To the reader: each result here is what a machine-learned model estimates the named functional would give, not a calculation or measurement. Some random noise has been added.

If ML-estimated DFT-HSE06 is used for a bromine–iron defect pair (BrO–FeMg) in rock-salt MgO, the resulting binding energy of the complex (neutral defects, positive means attraction) is 2.0 eV.
The ML-estimated DFT-HSE06 data give the Eb (positive = bound) for neutral pair from neutral constituents for Na_Si-Te_N in beta-silicon nitride as 8.78 eV.
Note that the ML-estimated DFT-HSE06 pair binding energy (neutral defects, energy cost of separating the pair) for substitutional antimony on the oxygen site complexed with sodium at an interstitial site in ZrSiO4 (I4_1/amd) is about 3.4 eV.
In ML-estimated DFT-HSE06, the E_b (isolated defects minus complex) for neutral pair from neutral constituents associated with interstitial C next to interstitial F in 4H-SiC (P63mc) is about 1.32 eV.
Entry for the Cr_i–C_Te center in cubic ZnTe: ML-estimated DFT-HSE06 binding energy (positive if they attract) (between neutral defects) = 3.3 eV.
At the ML-estimated DFT-HSE06 level, the Eb (> 0 is attractive) for neutral defects for As on O's site next to Zr on Al's site in α-Al2O3 (R-3c) is 4.93 eV.
For a system consisting of a P–H defect pair (P_O–H_O) in cubic yttrium oxide (Ia-3, #206), the ML-estimated DFT-HSE06 pair binding energy (neutral defects, energy cost of separating the pair) is about 1.2 eV.
Here the binding energy of the complex (energy released on pairing) for neutral pair from neutral constituents for a pair made of an Ag atom occupying a W lattice site and a Bi atom occupying a S lattice site (Ag_W–Bi_S) in 2H-tungsten disulfide is given by ML-estimated DFT-HSE06 as about 0.9 eV.
The entry for C_Ge-Fe_Ge in tetragonal GeO₂ records the ML-estimated DFT-HSE06 binding energy Eb (> 0 is attractive) for neutral defects as 1.10 eV.
Note on substitutional gallium on the boron site next to a missing boron atom in c-BN: complex binding energy (neutral pair from neutral constituents, positive means attraction) with ML-estimated DFT-HSE06 is 1.56 eV.
